Estimated by a model fitted to DFT

## 4H-SiC, complex of a Ca atom occupying a Si site and a K atom at an interstitial site
ML-predicted HSE06 results
binding energy (positive if they attract) (Ca_Si(-2) + K_i(+1) → Ca_Si–K_i(-1)): 1.37 eV

## h-BN (P63/mmc), first-neighbour pair formed by Se substituting for N and one Al atom in place of a host B atom
ML-estimated HSE06 results
remark: shallow levels aren't counted
location of ε(+1/0) above the valence band edge: 3.57 eV

## zinc-blende GaAs, Sb on Ga's site next to Si on As's site
ML-HSE06 results
Fermi-level-dependent binding energy at mid-gap: 0.92 eV

## B4 ZnO, complex of a single As atom replacing O and the Mg-on-Zn substitution at nearest-neighbour separation
ML-HSE06 results
neutral binding energy: -0.11 eV

## rock-salt MgO, F on O's site next to Te on O's site
ML-predicted HSE06 results
binding energy (Fermi level at the conduction band's bottom): 0.49 eV

## β-Si3N4, nearest-neighbor pair of a Be atom at an interstitial site and S on the N site
ML-estimated HSE06 results
remark: shallow levels aren't counted
ε(+3/+1) − E_V: 2.35 eV

## C (Fd-3m), C monovacancy directly beside a single Bi atom replacing C
ML-HSE06 results
binding energy (positive if they attract) (Fermi level at mid-gap): 10.27 eV

## Hf0.5Zr0.5O2 in hafnia's polar orthorhombic form, with Hf and Zr in alternate (001) planes, nearest-neighbor pair of Si on the Hf site and Cd in place of one Hf atom
ML-predicted HSE06 results
defect-pair binding energy for Cd_Hf(-1) + Si_Hf(0) → Cd_Hf–Si_Hf(-1): 0.8 eV

## α-quartz SiO2, K_Si-V_Si pair
surrogate HSE06 results
binding energy of the complex formed via K_Si(-1) + v_Si(0) → K_Si–v_Si(-1): 4.66 eV

## monoclinic ZrO2 (P21/c), O on Zr's site next to interstitial H
ML-predicted HSE06 results
remark: shallow levels aren't counted
-3/-4 level relative to the VBM: 4.72 eV

## monoclinic HfO2, complex of a K_Hf substitution and a chromium interstitial
ML-HSE06 results
remark: shallow levels aren't counted
transition level above valence band (0/-1): 2.96 eV

## anatase TiO2, As on the O site paired with a O vacancy, q = -1
ML-predicted r2SCAN results
long-range migration barrier: 2.86 eV

## cubic Sc2O3 (Ia-3), S on O's site next to interstitial Cu
estimated HSE06 results
remark: shallow levels aren't counted
ε(+1/-1) referenced to the valence band edge: 4.96 eV

## α-Al2O3, nearest-neighbor pair of a Cu atom at an interstitial site and a Si_Al substitution
ML-estimated HSE06 results
binding energy (positive if they attract) (Si_Al(+1) + Cu_i(+2) → Si_Al–Cu_i(+3)): -0.68 eV

## quartz-type GeO2, single Cd atom replacing Ge in the first coordination shell of Mg substituting for Ge
ML-HSE06 results
remark: shallow levels aren't counted
position of the -2/-3 level above the VBM: 4.21 eV

## Si2N2O, Zn atom at an interstitial site, q = +1, orthorhombic
ML-estimated r2SCAN results
energy barrier for diffusion (excluding formation): 0.42 eV

## hexagonal La2O3, C replacing an O atom paired with an extra, interstitial O atom
ML-predicted HSE06 results
remark: shallow levels aren't counted
transition level above valence band (0/-2): 3.59 eV

## cubic CaF2, K at a site normally held by Ca paired with a single Be interstitial at nearest-neighbour distance
surrogate HSE06 results
Fermi-level-dependent binding energy at mid-gap: 1.35 eV

## wurtzite BeO, nearest-neighbour pair of the Ti-on-Be substitution and P substituting for O
ML-estimated HSE06 results
defect-pair binding energy for P_O(-1) + Ti_Be(+2) → P_O–Ti_Be(+1): 3.33 eV

## zinc-blende InP, complex of N replacing a P atom and a vacancy on the In site
ML-estimated HSE06 results
binding energy when E_F lies at the valence band's top: 0.28 eV

## β-Ga2O3, single Ni interstitial in the first coordination shell of interstitial Ni
estimated HSE06 results
complex binding energy for total charge 0: 0.36 eV

## wurtzite AlN (P63mc), C on N's site next to interstitial C
surrogate HSE06 results
binding energy (positive if they attract) (C_N(+1) + C_i(+2) → C_N–C_i(+3)): 3.83 eV

## wurtzite GaN (P63mc), nearest-neighbor pair of F in place of one N atom and Br replacing a N atom
estimated HSE06 results
neutral-state association energy: 0.9 eV

## bulk 2H-WS2, C_S-Mo_W complex
ML-HSE06 results
binding energy (positive if they attract) (Fermi level at mid-gap): -0.07 eV